crystal	method	remark	formation energy per atom (E_form) [eV per atom]
amorphous Hf47Ta31La13Mg9 oxide	ML-r2SCAN+rVV10	a learned potential made the glass	-3.5
a-Co–Hf–Si–B (45 at.% Co, 23 at.% Hf, 21 at.% Si and 11 at.% B)	ML-r²SCAN	a learned potential made the glass	-0.4
non-crystalline lanthanum indium boron oxide (La0.44In0.42B0.14O1.5)	ML-r2SCAN+rVV10	a learned potential made the glass	-2.8
amorphous Zr56Nb25Hf19 oxide	ML-r2SCAN+rVV10	a learned potential made the glass	-3.5